At the ML-r2SCAN+U level, Ta2SnTcO8 [Cmmm, orthorhombic] (T = 300 K) shows an isotopically pure lattice thermal conductivity of 18.2 W/(m K).